Machine-learning estimates, not calculations

germanium, missing germanium atom beside substitutional titanium on the germanium sublattice
functional: ML-predicted HSE06
remark: shallow levels aren't counted
transition level above valence band (-1/-2): 0.3 eV

3C-SiC, nearest-neighbor pair of interstitial hydrogen and antimony replacing a carbon atom
functional: ML-estimated HSE06
binding energy (positive if they attract) (Sb_C(+1) + H_i(-1) → Sb_C–H_i(0)): 0.85 eV

α-Al2O3, extra Na atom between lattice sites with Fe at a site normally held by Al as its nearest neighbour
functional: ML-estimated HSE06
association energy for Fe_Al(-2) + Na_i(+1) → Fe_Al–Na_i(-1): 1.57 eV

TiO2 (I41/amd), interstitial Re atoms in the +5 charge state, anatase
functional: ML-predicted r2SCAN
hopping barrier for long-range diffusion: 2.09 eV